| crystal | symmetry | method | unscreened Drude plasma frequency ħω_p [eV] |
|---|---|---|---|
| LuTiAu3 | P63/mmc | ML-r²SCAN | 3.0 |